formula; method; remark; threshold voltage shift ΔVth [V]
amorphous SiO2/HfO2 stack with an oxide layer whose cations are 75% germanium and 25% boron; ML-DFT-r2SCAN; "a learned potential made the glass; this method failed a lab check; the HfO2 is largely crystalline"; -0.11
amorphous SiO2/HfO2 stack with an oxide layer whose cations are 75% lutetium and 25% gadolinium; ML-DFT-r2SCAN; "a learned potential made the glass; this method failed a lab check; the HfO2 is largely crystalline"; -0.29